Dy₅Ru₂Te₂(010) slab in Cmce, orthorhombic
functional: ML-DFT (r2SCAN)
E_surf: 0.5 J/m^2

amorphous As₂₇Sb₁₉Te₄₂Se₁₂
functional: ML-r²SCAN+D3
remark: a learned potential made the glass
ΔE_form: 0.0 eV/atom

1L-PtSe₂/CuZn(110) interface
functional: ML-r²SCAN+rVV10
rigid work of separation: 0.9 J/m^2

Fe₄MnZr in F-43m, cubic
functional: ML-DFT (PBEsol)
bulk resistivity at room temperature: 31 μΩ cm

BL V₂AgS₄
functional: ML-r²SCAN+rVV10
remark: this method failed a lab check
work of separation W_sep: 0.44 J/m^2

CaNbO₆Sb in P-31c, trigonal
functional: ML-DFT (r2SCAN)
estimated electronic band gap: 3.3 eV

amorphous Mg92Si8 oxynitride with 7% N
functional: ML-DFT (r2SCAN)
remark: a learned potential made the glass
static relative permittivity: 10

strontium zirconate in Pm-3m, cubic, Sr interstitial migration, ion charge: 2, path: the easiest
functional: ML-HSE06 on a learned potential's paths
migration energy ΔEm: 1.0 eV

BGa₇Se₂₀ in Cm, monoclinic, B on the Se site (BSe)
functional: ML-hybrid DFT (HSE06)
remark: further charges may be stable
(+1/0) CTL above the VBM: 0.6 eV

Rh2Si on H-terminated diamond(110)
functional: ML-DFT (r2SCAN)
interfacial energy: 0.8 J/m^2

AlGeP₃ in P-31m, trigonal
functional: ML-G0W0 with spin-orbit coupling
estimated electronic band gap: 0.7 eV

Co contact to GaN(000-1)
functional: ML-DFT (r2SCAN)
interfacial energy: 2.7 J/m^2

amorphous 65.8SiO₂·26.2Y₂O₃·8.1Sc₂O₃
functional: ML-DFT (r2SCAN)
remark: a learned potential made the glass
ΔE_form: -3.4 eV/atom

P63mc CdSe(0001)A on Ima2 Ba2In2O5(100)
functional: ML-r²SCAN+rVV10
remark: this method failed a lab check
W_sep: 1.9 J/m^2

cubic ZrO₂(111) with a fluorite CaF₂(110) overlayer
functional: ML-r²SCAN+rVV10 with HSE06 band edges
VBM of CaF₂ relative to ZrO₂: -2.6 eV

MoNi₃ contact to AlN(0001)
functional: ML-r²SCAN with HSE06 band edges
remark: this method failed a lab check
n-type Schottky barrier height: 2.7 eV

In0.125Al0.875As0.75P0.25/In0.25Al0.75As0.25P0.75 on In0.25Al0.75As(001)
functional: ML-HSE06 + SOC
remark: this method failed a lab check
CBM of In₀.₂₅Al₀.₇₅As₀.₂₅P₀.₇₅ relative to In₀.₁₂₅Al₀.₈₇₅As₀.₇₅P₀.₂₅: -0.1 eV

Al₂Au₆Ir₃Sb₃ in P3m1, trigonal
functional: ML-DFT (r2SCAN)
E_f: -0.2 eV/atom

Cu(I) alloy at 650 K
functional: ML-DFT (r2SCAN)
Gibbs energy of GB segregation: -1.3 eV

β-AlₓIn₁₋ₓGaO₃ (x = 0.5)/β-(AlₓGa₁₋ₓ)₂O₃ (x = 0.75), strained to β-AlGaO₃ (010)
functional: an ML model of a dielectric-dependent hybrid + SOC
remark: this method failed a lab check
CBM of β-Al₁.₅Ga₀.₅O₃ relative to β-Al₀.₅In₀.₅GaO₃: 1.8 eV

AuO₈RbY₄ in Cmce, orthorhombic, T = 300 K
functional: ML-DFT (r2SCAN)
lattice thermal conductivity κ_pure of isotopically pure material: 5 W m⁻¹ K⁻¹

YIr contact to Si(111)
functional: ML-r²SCAN with HSE06 band edges
remark: this method failed a lab check
n-type Schottky barrier height: 0.3 eV

OScY₂Zn in P4/mmm, tetragonal, Sc_Y + Y_Sc antisite pair, charge: 0
functional: ML-DFT (r2SCAN)
energy cost of swapping two nearby atoms: 0.4 eV

Ge/Al₀.₃₁₂₅Ga₀.₆₈₇₅As₀.₃₁₂₅P₀.₆₈₇₅, strained to GaAs (110)
functional: ML-HSE06 + SOC
remark: this method failed a lab check
VBM of Ge relative to Al₀.₃₁₂₅Ga₀.₆₈₇₅As₀.₃₁₂₅P₀.₆₈₇₅: 1.0 eV

F₆HfMg in R-3, rhombohedral
functional: ML-r²SCAN+rVV10, averaged at 300 K
direction-averaged hole mass: 9 m_0

amorphous 98.5HfO₂·1.5Ta₂O₅
functional: ML-DFT (r2SCAN)
remark: a learned potential made the glass
static relative permittivity: 19

β-strontium imide, C dopant on a N site (CN)
functional: ML-r²SCAN with HSE06 band edges
remark: further charges may be stable
(0/-1) CTL above the VBM: 1.6 eV

C₁₀H₅BrO₃ in C2/c, monoclinic
functional: ML-hybrid DFT (HSE06)
ε∞: 3.2

amorphous Fe48P36Nb10Si6
functional: ML-DFT (r2SCAN)
remark: a learned potential made the glass
density: 6.4 g/cm³

Br₂Rh₂SSe in Cm, monoclinic
functional: ML-r²SCAN+rVV10
effective mass of electrons: 0.5 m_0

Sr₀.₅Ca₀.₅Zr₀.₇₅Sn₀.₂₅O₃/BaₓSr₁₋ₓZrO₃ (x = 0.5), strained to SrSnO₃ (001)
functional: an ML model of a dielectric-dependent hybrid + SOC
remark: this method failed a lab check
CBM of Ba₀.₅Sr₀.₅ZrO₃ relative to Sr₀.₅Ca₀.₅Zr₀.₇₅Sn₀.₂₅O₃: -0.7 eV

BeCd₄Mg₁₁O₁₆(110) slab in I-42m, tetragonal
functional: ML-DFT (r2SCAN)
E_surf: 1.2 J/m^2